Approximate values from a learned model for known or invented materials (not first-principles results).

Calculations on amorphous Fe5B9P86 with ML-r2SCAN (remark: a learned potential made the glass; the modulus is about 15% above a fully relaxed glass's) yield a modulus of elasticity of 65 GPa. Calculations on H-terminated diamond(111) contacted by ZrRuSi with ML-r2SCAN yield a specific interface energy γ_i of 0.85 J m⁻². Calculations on the triclinic MnTiSiO5(110) surface (P-1, #2) with ML-r²SCAN+U yield an ionization potential of 6.51 eV. With ML-r²SCAN+rVV10, we obtain for Fm-3m NbC(100) on Fm-3m Ir2P(100), fit 3 (remark: this method failed a lab check) an interface separation energy of 4.04 J m⁻². Calculations on BaHf0.5Ti0.5O3/LaGa0.75Sc0.25O3 on SrZr0.5Hf0.5O3(001) with an ML model of a dielectric-dependent hybrid + spin-orbit coupling (remark: this method failed a lab check) yield a valence-band offset (BaHf0.5Ti0.5O3 minus LaGa0.75Sc0.25O3) of -0.02 eV. Calculations on the monoclinic K2Ni2NpS4(20-1) surface (C2/m, #12) with ML-r2SCAN yield an ionization potential of 3.04 eV. With ML-HSE06, we obtain for amorphous Ge16Sb7Te69Se8 (remark: a learned potential made the glass) an estimated bandgap energy with band tails omitted of 1.29 eV. With ML-r2SCAN, we obtain for cubic pyrochlore calcium pyrotantalate a compression modulus of 170 GPa. Calculations on orthorhombic Ge16H20P2 (C222_1, #20) with ML-r²SCAN+rVV10 yield an effective hole mass of 1.21 m_e. With ML-HSE06 on a learned potential's paths, we obtain for Ba migration by the vacancy mechanism in BaO (Fm-3m) (charge: 2, path: the easiest) a migration energy barrier of 1.26 eV. Calculations on the 4H-SiC/Zr0.7Ra0.3O1.7 interface with ML-r²SCAN with hybrid band edges (remark: a learned potential made the glass; this method failed a lab check) yield a ΔE_c (barrier for electrons) of 0.35 eV. With ML-r²SCAN+rVV10, we obtain for single-layer α-In2Se3 (tetrahedral In down)/VSe2 an unrelaxed work of adhesion of 0.24 J m⁻². Calculations on the single-layer MoSe2/Si0.7La0.3O1.85 interface with ML-r²SCAN with hybrid band edges (remark: a learned potential made the glass; this method failed a lab check) yield a ΔE_c (barrier for electrons) of 2.60 eV. With ML-r²SCAN+rVV10, we obtain for the hexagonal CsTaTe2(10-10) surface (P6_3/mmc, #194) a surface energy per unit area of 0.32 J m⁻². With ML-r2SCAN, we obtain for Si(111) contacted by YB2 a specific interface energy γ_i of 0.81 J m⁻². Calculations on amorphous As5Sb22Se73 with ML-r²SCAN+D3 (remark: a learned potential made the glass) yield an estimated bandgap energy with band tails omitted of 1.07 eV. Calculations on a film of SrCa on HfO2, with 7 interfacial O atoms per nm² with ML-r2SCAN (remark: a learned potential made the glass) yield an unrelaxed W_sep of 3.17 J m⁻². Calculations on interstitial H in triclinic In5SnSb3Te (P1, #1) with an ML model of the study of a defect (r²SCAN+rVV10, against HSE06's band edges) (remark: further charges may be stable) yield an E_form (mid-gap Fermi level, growth conditions favoring the defect) of 1.37 eV. Calculations on Ta2S3 in bilayer form with ML-r²SCAN+rVV10 (remark: this method failed a lab check) yield a separation work of 0.368 J m⁻². With ML-r²SCANh, we obtain for tetragonal HgCdS2 (I-42d, #122) an optical dielectric constant of 6.60. Calculations on the rhombohedral RbLaO2(0001)/cubic NaBr(100) interface with ML-r²SCAN+rVV10 with HSE06 band edges yield a valence-band offset (RbLaO2 minus NaBr) of 4.40 eV. With ML-r²SCAN+rVV10, we obtain for WCu2Se4 in bilayer form (remark: this method failed a lab check) a separation work of 0.311 J m⁻². Calculations on amorphous Ni43Al38B19 with ML-r2SCAN (remark: a learned potential made the glass) yield a mass density (ρ) of 5.59 g/cm^3. With ML-HSE06 + spin-orbit coupling, we obtain for In0.9375Al0.0625As0.5625P0.4375/InP on InAs(001) (remark: this method failed a lab check) a valence-band offset (In0.9375Al0.0625As0.5625P0.4375 minus InP) of 0.13 eV. Calculations on ReFe2Cu (P1) with ML-r2SCAN yield an estimated bandgap energy of 0.00 eV. Calculations on rhombohedral TeS2Cl3 (R3m, #160) with ML-HSE06+D3 yield an optical dielectric constant of 4.69. Calculations on SrF2(110) (fluorite type) covered by TiN(001) with ML-r²SCAN+rVV10 (remark: this method failed a lab check) yield a work of interfacial separation per unit area of 0.67 J m⁻². Calculations on the tetragonal LaIrSi3(100) surface (I4mm, #107) with ML-r2SCAN yield a surface energy per unit area of 1.29 J m⁻². Calculations on an isolated Ga impurity in rhombohedral elemental antimony (R-3m, #166) with ML-r²SCAN+rVV10 yield an impurity solution energy relative to its pure element of 0.24 eV. With ML-HSE06, we obtain for a Sn substitutional on Sb in tetragonal In2AlSb3 (I-4m2, #119) (remark: further charges may be stable) a (0/−) level relative to the valence band maximum of 0.06 eV. With ML-r²SCAN+U, we obtain for monoclinic NiCr3O6 (Pc, #7) a compression modulus of 218 GPa. Calculations on amorphous 66.3SiO2·26.7TiO2·7K2O with ML-r²SCAN+rVV10 (remark: a learned potential made the glass) yield a mass density (ρ) of 2.49 g/cm^3.